## Y2H7C12SBrO2 (P-1)
ML-r2SCAN + SOC results
r2SCAN gap with the coupling: 2.3 eV

## Ge14H10F6N2 (P-1)
ML-r2SCAN + SOC results
r2SCAN gap with the coupling: 1.6 eV

## Bi4SnTe7 (P-3m1)
ML-r2SCAN + SOC results
r2SCAN gap with the coupling: 0.0 eV

## YSb3Se6 (P2_1/c)
ML-r2SCAN + SOC results
r2SCAN gap with the coupling: 0.9 eV

## Ag3H2Cl (P-3m1)
ML-r2SCAN + SOC results
r2SCAN gap with the coupling: 1.0 eV

## Na3Ce2NpN6 (C2/m)
ML-r2SCAN + SOC results
r2SCAN gap with the coupling: 0.8 eV

## TlMg2SbO6 (R-3)
ML-r2SCAN + SOC results
r2SCAN gap with the coupling: 1.9 eV

## NaMg10Bi3Te8S (P-1)
ML-r2SCAN + SOC results
r2SCAN gap with the coupling: 0.8 eV